Q: What does ML-r2SCAN+rVV10 give for a film of TbMg(110) on InP(110)?
A: The interfacial dipole is -0.73 eV.

Task: estimate the ML-r2SCAN+rVV10 result for a film of TmMg(110) on Sr2Si(001).
Answer: interfacial dipole 1.74 eV

Q: What does ML-r2SCAN+rVV10 give for a film of Si2N2O(010) on monoclinic Ga2O3(100)?
A: The interfacial dipole is 1.23 eV.

Task: estimate the ML-r2SCAN+rVV10 result for a film of LiB3O5(100) on trigonal GeO2(10-10), fit 3.
Answer: interfacial dipole -0.54 eV

Task: estimate the ML-r2SCAN+rVV10 result for a film of Ca3GeO(110) on NdScO3(100).
Answer: interfacial dipole 0.35 eV

Q: What does ML-r2SCAN+rVV10 give for a film of Pm(0001) on Ca2Si(100)?
A: The interfacial dipole is 1.46 eV.

Task: estimate the ML-r2SCAN+rVV10 result for I41/a NbO2(100) on C2/m CuNbO3(110).
Answer: interfacial dipole -1.03 eV

Q: What does ML-r2SCAN+rVV10 give for a film of Ge(100) on Ge(111)?
A: The interfacial dipole is -0.30 eV.

Task: estimate the ML-r2SCAN+rVV10 result for a film of rhombohedral CuAlO2(01-12) on rhombohedral Al2O3(01-12).
Answer: interfacial dipole 0.08 eV

Q: What does ML-r2SCAN+rVV10 give for a film of GaAs(100) on Ba3In2O6(001)?
A: The interfacial dipole is 2.03 eV.

Q: What does ML-r2SCAN+rVV10 give for a film of MoSi2(001) on Ba2ZrS4(001)?
A: The interfacial dipole is 1.67 eV.

Task: estimate the ML-r2SCAN+rVV10 result for a film of NaCl(100) on ZnSiN2(010).
Answer: interfacial dipole -1.59 eV

Q: What does ML-r2SCAN+rVV10 give for a film of Li2CeP2(0001) on Bi2O2Te(103)?
A: The interfacial dipole is -0.95 eV.

Task: estimate the ML-r2SCAN+rVV10 result for a film of LaPt2(110) on Ga2AsP(100) [zincblende (110)], fit 4.
Answer: interfacial dipole -1.45 eV

Q: What does ML-r2SCAN+rVV10 give for a film of Nb2AlC(0001) on NiO(100)?
A: The interfacial dipole is 1.13 eV.

Q: What does ML-r2SCAN+rVV10 give for a film of CuAlSe2(110) on AlGaN2(010) [wurtzite (10-10)]?
A: The interfacial dipole is 0.54 eV.

Task: estimate the ML-r2SCAN+rVV10 result for a film of GeSb2Te4(0001) on La2O2S(0001).
Answer: interfacial dipole 0.13 eV

Q: What does ML-r2SCAN+rVV10 give for a film of SmSF(001) on BaMg2As2(10-11)?
A: The interfacial dipole is 0.98 eV.

Q: What does ML-r2SCAN+rVV10 give for a film of Y2Ti2O7(110) on MgH2(110)?
A: The interfacial dipole is -1.28 eV.

Task: estimate the ML-r2SCAN+rVV10 result for a film of SrAgP(10-10) on SmSF(001).
Answer: interfacial dipole -1.04 eV

Q: What does ML-r2SCAN+rVV10 give for a film of CuGaO2(01-12) on TeO3(01-12)?
A: The interfacial dipole is -3.14 eV.

Task: estimate the ML-r2SCAN+rVV10 result for Pmn21 Cu2CdSiS4(110) on Pnna SnWO4(010).
Answer: interfacial dipole 0.50 eV

Q: What does ML-r2SCAN+rVV10 give for P63/mmc MoS2(0001) on P21/m HfS3(001)?
A: The interfacial dipole is 0.14 eV.

Task: estimate the ML-r2SCAN+rVV10 result for a film of Re(0001) on PbSe(100), fit 3.
Answer: interfacial dipole 1.15 eV

Task: estimate the ML-r2SCAN+rVV10 result for a film of Ho2O2Se(0001) on CaMg2As2(0001).
Answer: interfacial dipole -0.25 eV

Q: What does ML-r2SCAN+rVV10 give for a film of monoclinic BiVO4(010) on SrSb2O6(10-11)?
A: The interfacial dipole is 0.14 eV.

Task: estimate the ML-r2SCAN+rVV10 result for Fm-3m K2Te(111) on P42/mnm MgF2(110).
Answer: interfacial dipole -1.06 eV

Task: estimate the ML-r2SCAN+rVV10 result for a film of TiSe2(0001) on Ag2BaGeS4(100).
Answer: interfacial dipole 0.30 eV

Task: estimate the ML-r2SCAN+rVV10 result for a film of GdGaO3(001) on orthorhombic CsPbBr3(010).
Answer: interfacial dipole -0.81 eV

Task: estimate the ML-r2SCAN+rVV10 result for a film of TaS2(0001) on Co3O4(110).
Answer: interfacial dipole 0.99 eV

Task: estimate the ML-r2SCAN+rVV10 result for a film of Cu2CdSiTe4(103) on orthorhombic SrZrO3(010).
Answer: interfacial dipole 1.08 eV

Task: estimate the ML-r2SCAN+rVV10 result for a film of InPO4(011) on InP(110).
Answer: interfacial dipole 0.90 eV